Estimates, from a fitted model

compound | ML-estimated energy gap [eV]
orthorhombic YCs3H6 (Fddd) = 3.99
ZnAl0.8In1.2Se4 = 2.41
Ga0.94In0.06P = 2.24
Li0.2Cd2GaAg0.8S4 = 2.44
Cd5Be3Ho4Ge3S20 = 2.87
Sc1.8Cr0.2O3 = 4.18
cubic Na0.24Cs2.76Sb (Fm-3m) = 1.20
Ni2AlAsN4 = 1.88
BaZnFe2Se5 = 0.69
La2EuO4 = 2.26
CuCaSeF = 2.92
CsMo2O6 = 2.24
Sn3Zn6Rb2Te3Se10 = 1.65
MoSm3O6Br3 = 2.82
Rb2MnAg14S9 = 1.09
monoclinic RbSbP2S2.4O3.6 (P21) = 3.52
W2Sn3Cs7Br21 = 1.47
Rb3TmTe3 = 2.27
NaKSeO4 = 5.02
monoclinic TlH2NO5 (P21) = 3.69
rhombohedral Rb2Te0.1Ge0.9I6O18 (R-3) = 3.72
WTmErSeO8 = 3.79
NaN2.55O0.45 = 4.19
Cs3Cd2Br7 = 3.98